compound  symmetry  method  hole effective mass [mₑ]
YZrAgI6  #12  ML-r2SCAN+rVV10  1.7
Na10Hf3Te5C2O30  P1  ML-r2SCAN meta-GGA  8
KCaP  #129  ML-r2SCAN+rVV10  3
AgLiHfCl6  #163  ML-r2SCAN+rVV10  2.0
RbCaP3O9  #62  ML-r2SCAN meta-GGA  11
C13H13Y3O4  #7  ML-r2SCAN+rVV10  5
GeV2MoO10  #148  ML-r2SCAN+U  6
K2BaUFeF12  #119  ML-r2SCAN+U  35
Rb2PdPtO4  P3m1  ML-r2SCAN meta-GGA  3
MgScRhS4  #74  ML-r2SCAN meta-GGA  1.4
KNiBr3  #194  ML-r2SCAN+U+rVV10  1.8
I2Se2O9  #9  ML-r2SCAN meta-GGA  4
K3AcLu2O6  P-3m1  ML-r2SCAN meta-GGA  2.3
CuScCl6  #12  ML-r2SCAN+rVV10  2.7
CsNaPtF6  #149  ML-r2SCAN meta-GGA  28
SmMg2B3As2O13  #146  ML-r2SCAN meta-GGA  11
MnAl2Ga2PbO8  Pmmn  ML-r2SCAN+U  7
SrB2C2  #140  ML-r2SCAN meta-GGA  0.6
Bi2MoSbO8  Pccn  ML-r2SCAN+U  4
scandium tantalate  #63  ML-r2SCAN meta-GGA  2.2
Sr2BiScTi2O9  #65  ML-r2SCAN meta-GGA  1.6
KLi6BiO6  #166  ML-r2SCAN meta-GGA  2.4
H12C9S6N2O3  #2  ML-r2SCAN+rVV10  6
C12H5P5O2Se6  #2  ML-r2SCAN+rVV10  3